Crystal; Method; ρ [g/cc]
amorphous Al2O3-doped SiO2 (4.7 mol% Al2O3); an ML model of a learned potential; 2.20
amorphous As63Ta24Y13 oxynitride with 29% N; an ML model of a learned potential; 5.32
amorphous Si79Y21 oxide; an ML model of a learned potential; 2.77
a-As52Se38Ge10; an ML model of a learned potential; 4.33
a-S70Sb17Ge8Te5; an ML model of a learned potential; 3.30
a-Si0.78Mg0.22O0.97N0.54; an ML model of a learned potential; 2.68
amorphous As53S47; an ML model of a learned potential; 3.29
a-S77Ga12As11; an ML model of a learned potential; 2.58
amorphous As67Al33 oxynitride with 33% N; an ML model of a learned potential; 3.84
amorphous Ga35Sb15S22Te28; an ML model of a learned potential; 4.82
amorphous Sc36Al28Ge28Ta8 oxide; an ML model of a learned potential; 4.01
a-SiO2-Sc2O3-La2O3 (molar ratio 78.8:16.4:4.8); an ML model of a learned potential; 2.93
a-SiO2-SrO-TiO2 (molar ratio 61:29:10); an ML model of a learned potential; 3.07
non-crystalline Si0.82Mg0.13La0.05O0.942N0.602; an ML model of a learned potential; 2.93
a-Se57As24Sb19; an ML model of a learned potential; 4.68
a-Sb79Se21; an ML model of a learned potential; 5.85